Formula & Functional & Remark & Valence-band edge of AgNbO$_{3}$ above that of SrZr$_{0.25}$Sn$_{0.75}$O$_{3}$ [eV] \\
\hline
silver niobate–SrZr$_{0.25}$Sn$_{0.75}$O$_{3}$ heterointerface, coherently strained to (001)-oriented La$_{0.5}$Bi$_{0.5}$ScO$_{3}$ & an ML model of a dielectric-dependent hybrid with spin–orbit coupling & this method failed a lab check & 1.4 \\